- CeCo9Si4 (P-31m, no. 162): ML-r2SCAN ΔH_f -0.36 eV per atom
- ReHfC12 (Ama2): ML-r2SCAN ΔH_f 0.15 eV per atom
- P3121 GeO2(10-11) on P21 Se2O5(001): ML-r2SCAN+rVV10 (remark: this method failed a lab check) ideal work of separation (W_sep) 1.00 J/m²
- (001)-oriented InIr5Al2 surface (I4/mmm, no. 139): an ML model of the study of adsorption in HSE06+D4 (starting from r2SCAN's structures) energy of adsorption of sulfur from D4-corrected HSE06 -1.76 eV
- amorphous Hf0.79La0.21O0.776N0.746: ML-r2SCAN+rVV10 (remark: a learned potential made the glass) density (d) 9.07 g cm⁻³
- (111)-oriented K2RuO3 surface (C2/c, no. 15), from the bulk band edges: ML-r2SCAN ionization energy 2.93 eV
- Mg4Se3S (R3m): ML-r2SCAN+rVV10, without spin-orbit coupling, over all directions CBM effective mass 0.247 m_0
- Bi6CaO7(PO4)2 (C2, no. 5), vacancy on the Bi sublattice (V(Bi)), at the allowed chemical potentials that minimize its formation energy: ML-r2SCAN with HSE06 band edges (remark: further charges may be stable) defect formation energy E^f for a mid-gap Fermi level 2.07 eV